Estimated by a model fitted to DFT

Task: estimate the ML-estimated r²SCAN+rVV10 result for Fe(110)/Ti-ended 312 MAX-type Ti3SiC2(0001) (remark: this method has passed no lab check, and failed one on pairs that react).
Answer: separation work 4.69 J m⁻²

Q: What does ML-estimated r²SCAN+rVV10 give for the hexagonal Ti3AlC2(0001)/cubic ScSb(100) interface?
A: The ideal work of separation (W_sep) is 2.73 J m⁻².

Task: estimate the ML-estimated r²SCAN+rVV10 result for the trigonal PtSe2(0001)/cubic LiTl(111) interface.
Answer: ideal work of separation (W_sep) 0.98 J m⁻²

Q: What does ML-estimated r²SCAN+rVV10 give for the cubic Na(100)/cubic NiAl(110) interface?
A: The ideal work of separation (W_sep) is 1.23 J m⁻².

Task: estimate the ML-estimated r²SCAN+rVV10 result for Fm-3m HoTe(100) on P63/mmc Ta2AlC(0001).
Answer: ideal work of separation (W_sep) 2.29 J m⁻²

Task: estimate the ML-estimated r²SCAN+rVV10 result for Cmcm TiSi2(010) on P63/mmc Hf(10-10).
Answer: ideal work of separation (W_sep) 4.41 J m⁻²

Q: What does ML-estimated r²SCAN+rVV10 give for the cubic HfIr3(111)/orthorhombic Co2Si(001) interface?
A: The ideal work of separation (W_sep) is 4.76 J m⁻².

Task: estimate the ML-estimated r²SCAN+rVV10 result for the orthorhombic YGe(010)/cubic Nb(110) interface.
Answer: ideal work of separation (W_sep) 3.13 J m⁻²

Task: estimate the ML-estimated r²SCAN+rVV10 result for the cubic V3Si(100)/hexagonal Ta5N6(10-10) interface.
Answer: ideal work of separation (W_sep) 4.68 J m⁻²

Q: What does ML-estimated r²SCAN+rVV10 give for the cubic Pb(111)/rhombohedral Pt3Te4(0001) interface?
A: The ideal work of separation (W_sep) is 0.73 J m⁻².

Q: What does ML-estimated r²SCAN+rVV10 give for R-3m PdCoO2(01-12) on P63/mmc Zr(0001)?
A: The ideal work of separation (W_sep) is 4.37 J m⁻².

Q: What does ML-estimated r²SCAN+rVV10 give for the W(110) (Im-3m)/monoclinic Ni3Sn4(100) interface?
A: The ideal work of separation (W_sep) is 3.54 J m⁻².